Machine-learning estimates, not calculations

{"formula": "monoclinic ZrO2", "sg": "P21/c", "case": "Cl on O's site next to interstitial K", "xc": "surrogate HSE06", "binding energy of the complex (EF at the CBM, isolated defects minus complex) [eV]": 0.35}
{"formula": "monoclinic hafnium(IV) oxide", "sg": "P2₁/c", "case": "Te–O defect pair (Te_{O}–Oᵢ)", "xc": "estimated HSE06", "remark": "shallow levels aren't counted", "(+4/+6) transition level above the valence band [eV]": 0.77}
{"formula": "zinc-blende InP", "sg": "F-43m", "case": "Na on In's site next to Se on P's site", "xc": "ML-estimated HSE06", "binding energy of the complex ((Na_{In}-Se_{P})[0] from Na_{In}[−1] + Se_{P}[+1], isolated defects minus complex) [eV]": 0.78}
{"formula": "rhombohedral perovskite lanthanum aluminium oxide", "case": "In–Sr defect pair (InLa–SrLa)", "xc": "surrogate HSE06", "binding energy of the complex (neutral defects, isolated defects minus complex) [eV]": 0.21}
{"formula": "red copper oxide", "sg": "Pn-3m", "case": "Alᵢ diffusion, cuprite, +3 charge state", "xc": "ML-estimated HSE06", "migration barrier [eV]": 0.79}
{"formula": "quartz (silicon(IV) oxide)", "sg": "P3₂21", "case": "Cu–Cu defect pair (Cu_{Si}–Cuᵢ)", "xc": "ML-predicted HSE06", "binding energy of the complex ((Cu_{Si}-Cuᵢ)[−1] from Cu_{Si}[−2] + Cuᵢ[+1], isolated defects minus complex) [eV]": 3.52}
{"formula": "rutile SnO2", "sg": "P42/mnm", "case": "Ge on Sn's site next to a vacancy of Sn", "xc": "estimated HSE06", "binding energy of the complex ((Ge_{Sn}-V_{Sn})[+1] from Ge_{Sn}[+1] + V_{Sn}[0], isolated defects minus complex) [eV]": 1.17}
{"formula": "diamond-cubic Ge", "sg": "Fd-3m", "case": "Zn on Ge's site next to interstitial H", "xc": "ML-HSE06", "binding energy of the complex (neutral defects, isolated defects minus complex) [eV]": 1.77}
{"formula": "anatase titanium(IV) oxide", "sg": "I4₁/amd", "case": "B–Li defect pair (B_{Ti}–Liᵢ)", "xc": "ML-HSE06", "binding energy of the complex (EF at midgap, isolated defects minus complex) [eV]": 0.7}
{"formula": "Al2O3", "sg": "R-3c", "case": "Ga migration by the interstitial mechanism, corundum, charge -1", "xc": "ML-r2SCAN", "migration barrier [eV]": 1.58}
{"formula": "calcium difluoride", "sg": "Fm-3m", "case": "Geᵢ diffusion, fluorite-type, -2 charge state", "xc": "ML-predicted HSE06", "migration barrier [eV]": 1.05}
{"formula": "beta-gallium sesquioxide", "sg": "C2/m", "case": "Re–Ti defect pair (ReGa–TiGa)", "xc": "estimated HSE06", "binding energy of the complex (neutral defects, isolated defects minus complex) [eV]": 0.05}
{"formula": "bixbyite scandium sesquioxide", "case": "C–Mg defect pair (CSc–MgSc)", "xc": "ML-predicted HSE06", "remark": "shallow levels aren't counted", "(−2/0) transition level above the valence band [eV]": 4.45}
{"formula": "tungsten(IV) selenide", "sg": "P6₃/mmc", "case": "Pdᵢ diffusion, bulk 2H, +2 charge state", "xc": "surrogate HSE06", "migration barrier [eV]": 1.2}
{"formula": "β-trisilicon tetranitride", "case": "Ag–P defect pair (AgSi–PSi)", "xc": "estimated HSE06", "binding energy of the complex ((Ag_{Si}-P_{Si})[−4] from Ag_{Si}[−3] + P_{Si}[−1], isolated defects minus complex) [eV]": -0.49}
{"formula": "4H-SiC", "sg": "P63mc", "case": "Ag on C's site next to a vacancy of Si", "xc": "ML-predicted HSE06", "binding energy of the complex ((Ag_{C}-V_{Si})[−1] from Ag_{C}[0] + V_{Si}[−1], isolated defects minus complex) [eV]": 5.06}
{"formula": "aluminium nitride", "case": "C–C defect pair (C_{N}–Cᵢ)", "xc": "ML-HSE06", "binding energy of the complex (EF at the CBM, isolated defects minus complex) [eV]": -0.59}
{"formula": "gallium mononitride", "case": "As–Re defect pair (AsGa–ReGa)", "xc": "ML-predicted HSE06", "binding energy of the complex ((As_{Ga}-Re_{Ga})[0] from As_{Ga}[0] + Re_{Ga}[0], isolated defects minus complex) [eV]": 0.73}
{"formula": "indium gallium zinc oxide", "sg": "P2/m", "case": "As–Mn defect pair (AsO–MnIn), long-range-ordered alloy", "xc": "surrogate HSE06", "binding energy of the complex ((As_{O}-Mn_{In})[+3] from As_{O}[+3] + Mn_{In}[0], isolated defects minus complex) [eV]": 1.01}
{"formula": "diamond cubic Si", "sg": "Fd-3m", "case": "Ag on Si's site next to interstitial Fe", "xc": "ML-predicted HSE06", "remark": "shallow levels aren't counted", "(−1/0) acceptor level above the valence band [eV]": 0.71}
{"formula": "hafnium zirconate", "sg": "Pc", "case": "Ge–Li defect pair (GeZr–LiHf), long-range-ordered alloy", "xc": "estimated HSE06", "binding energy of the complex ((Ge_{Zr}-Li_{Hf})[−1] from Ge_{Zr}[0] + Li_{Hf}[−1], isolated defects minus complex) [eV]": 0.69}
{"formula": "hexagonal boron nitride", "case": "C–Ca defect pair (CB–CaB)", "xc": "ML-HSE06", "remark": "shallow levels aren't counted", "(−1/0) acceptor level above the valence band [eV]": 4.9}
{"formula": "α-quartz GeO2", "sg": "P3121", "case": "Te on O's site next to Ti on Ge's site", "xc": "surrogate HSE06", "remark": "shallow levels aren't counted", "(+1/+2) double donor level above the valence band [eV]": 1.58}
{"formula": "gallium monoarsenide", "case": "Be–K defect pair (Be_{Ga}–Kᵢ)", "xc": "ML-predicted HSE06", "binding energy of the complex (neutral defects, isolated defects minus complex) [eV]": 1.72}
{"formula": "cobalt disilicide", "sg": "Fm-3m", "case": "diffusion of the Re_{Si}-V_{Si} complex, fluorite-type", "xc": "surrogate r2SCAN", "migration barrier [eV]": 2.44}
{"formula": "sinoite (disilicon dinitride oxide)", "case": "Ta–Si defect pair (Ta_{Si}–Siᵢ)", "xc": "surrogate HSE06", "binding energy of the complex ((Ta_{Si}-Siᵢ)[+1] from Ta_{Si}[+1] + Siᵢ[0], isolated defects minus complex) [eV]": 1.48}
{"formula": "magnesium monoxide", "case": "Alᵢ diffusion, -1 charge state", "xc": "surrogate HSE06", "migration barrier [eV]": 1.35}
{"formula": "wurtzite ZnO", "sg": "P63mc", "case": "vacancy of O next to interstitial Zn", "xc": "ML-HSE06", "remark": "shallow levels aren't counted", "(+2/+4) transition level above the valence band [eV]": 0.42}
{"formula": "tantalum(III) nitride", "sg": "P-6m2", "case": "diffusion of the Sb_{N}-V_{N} complex, WC-type", "xc": "estimated r2SCAN", "migration barrier [eV]": 5.39}
{"formula": "carbon", "sg": "Fd-3m", "case": "diffusion of the Re_{C}-V_{C} complex, diamond-cubic, -2 charge state", "xc": "ML-r2SCAN", "migration barrier [eV]": 7.39}
{"formula": "bixbyite In2O3", "sg": "Ia-3", "case": "Nb on In's site next to interstitial C", "xc": "ML-estimated HSE06", "binding energy of the complex (EF at midgap, isolated defects minus complex) [eV]": -2.01}
{"formula": "bixbyite yttrium sesquioxide", "case": "Ti–Cu defect pair (Ti_{Y}–Cuᵢ)", "xc": "ML-HSE06", "binding energy of the complex ((Ti_{Y}-Cuᵢ)[+3] from Ti_{Y}[+1] + Cuᵢ[+2], isolated defects minus complex) [eV]": 0.03}